Learned estimates of DFT results for known or invented materials (not simulated directly).

compound	symmetry	case	functional	remark	result
AsSb3Se6	#11	-	ML-r2SCAN+rVV10	-	effective mass of electrons 0.266 m_e
Ag6Ca12Ga	#204	(100) face	ML-DFT (r2SCAN)	-	surface energy γ 0.62 J/m^2
Ir2SiZn	#139	-	ML-DFT (r2SCAN)	-	free-carrier plasma frequency 6.43 eV
CaSnO3/Y0.5Bi0.5ScO3 on SrTiO3(001)	-	-	an ML model of a dielectric-dependent hybrid with spin–orbit coupling	this method failed a lab check	valence band discontinuity ΔEv (positive if higher in CaSnO3) -1.88 eV
C11H9F2N3O2	#4	-	ML-r2SCAN+rVV10	-	bulk modulus B 13.9 GPa
Ba2HfS4(001) [I4/mmm]/Ga2O3(100) [C2/m] interface	-	-	ML-r2SCAN+rVV10 with HSE06 band edges	-	valence band discontinuity ΔEv (positive if higher in Ba2HfS4) 2.15 eV
Nb4O5(101) [P42/nmc] on top of CaMg2N2(0001) [P-3m1]	-	-	ML-r2SCAN+rVV10	this method failed a lab check	work per unit area to separate the interface into two free surfaces 1.70 J/m^2
Sc3Se6Y	#11	vanadium substitutional on Sc	ML-hybrid DFT (HSE06)	further charges may be stable	(-1/0) defect level above the top of the valence band 0.64 eV